Estimated by a model fitted to DFT

We ran ML-predicted HSE06 hybrid DFT on Fe on C's site next to Hf on C's site in 4H-SiC (P63mc) (remark: shallow levels aren't counted) and found that its transition level ε(4+/3+) measured from the VBM is 0.09 eV. When a Si_O-V_O pair in ferroelectric orthorhombic HfO2 is calculated with estimated HSE06 hybrid DFT (remark: shallow levels aren't counted), the transition level ε(2−/4−) measured down from the CBM is 0.54 eV. We ran ML-estimated HSE06 hybrid DFT on a Hf_Al-Sn_Al pair in sapphire (Al2O3) and found that its pair binding energy for Hf_Al^1+ + Sn_Al^1+ -> (Hf_Al-Sn_Al)^2+ (positive if bound) is -0.41 eV. We ran surrogate HSE06 hybrid DFT on an As_N-Sr_Ga pair in hexagonal GaN (remark: shallow levels aren't counted) and found that its transition level ε(4+/3+) measured from the VBM is 0.24 eV. When a pair made of a substitutional silver atom and a substitutional vanadium atom in diamond cubic Si is calculated with surrogate HSE06 hybrid DFT, the pair binding energy for Fermi energy at the valence band edge (positive if bound) is 0.85 eV.